Estimates for ideal, clean interfaces

Pd<sub>3</sub>Sn (100)/CsAu (100) interface
functional: ML-predicted r²SCAN+rVV10
remark: this method failed a lab check: work of separation
interface separation energy: 1.47 J m-2

Ru (10-11)/SiO<sub>2</sub> (100) (P4<sub>1</sub>2<sub>1</sub>2) interface
functional: ML-predicted r²SCAN+rVV10
remark: this method failed a lab check: work of separation
interface separation energy: 2.43 J m-2

Ru<sub>2</sub>B<sub>3</sub> (10-11)/Na (100) interface
functional: ML-predicted r²SCAN+rVV10
interface separation energy: 1.66 J m-2

Fm-3m Al(110) on Fm-3m MnSe(100)
functional: ML-predicted r²SCAN+rVV10
remark: this method failed a lab check: work of separation
interface separation energy: 0.89 J m-2

NdSF (001)/rhombohedral MoS<sub>2</sub> (0001) interface
functional: ML-predicted r²SCAN+rVV10
interface separation energy: 0.31 J m-2

CrO<sub>2</sub> (101)/TaN (10-10) (P-62m) interface
functional: ML-predicted r²SCAN+rVV10
interface separation energy: 3.81 J m-2

CuZn(110) on YVO4(100) (zircon structure)
functional: ML-predicted r²SCAN+rVV10
remark: this method failed a lab check: a work of adhesion's change between two substrates
work of interfacial separation per unit area: 0.57 J m-2

YGe (001)/RuGa<sub>2</sub> (001) interface
functional: ML-predicted r²SCAN+rVV10
remark: this method failed a lab check: work of separation
interface separation energy: 2.29 J m-2

film of Zn (0001) on TiSi-terminated Ti<sub>5</sub>Si<sub>3</sub> (10−11)
functional: ML-predicted r²SCAN+rVV10
remark: this method has passed no lab check, and failed one on pairs that react
work of interfacial separation per unit area: 2.43 J m-2

PdGa (110)/TiO (20-1) interface
functional: ML-predicted r²SCAN+rVV10
interface separation energy: 2.3 J m-2

V(110) on Ti-ended Ti5Si3(10−11) (Mn5Si3 structure)
functional: ML-predicted r²SCAN+rVV10
remark: this method has passed no lab check, and failed one on pairs that react
work of interfacial separation per unit area: 4.17 J m-2

LaGaO<sub>3</sub> (001)/MoO<sub>3</sub> (100) interface
functional: ML-predicted r²SCAN+rVV10
interface separation energy: 0.56 J m-2

BaNb<sub>4</sub>O<sub>6</sub> (001)/LuVO<sub>4</sub> (110) interface
functional: ML-predicted r²SCAN+rVV10
remark: this method failed a lab check: work of separation
interface separation energy: 1.11 J m-2

TiB<sub>2</sub> (10-11)/NbP (001) interface
functional: ML-predicted r²SCAN+rVV10
interface separation energy: 4.01 J m-2

FeAl<sub>3</sub>Si<sub>2</sub> (100)/Ti<sub>2</sub>AlC (0001) interface
functional: ML-predicted r²SCAN+rVV10
interface separation energy: 3.67 J m-2

Pd<sub>7</sub>Se<sub>4</sub> (110)/IrO<sub>2</sub> (100) interface
functional: ML-predicted r²SCAN+rVV10
interface separation energy: 1.71 J m-2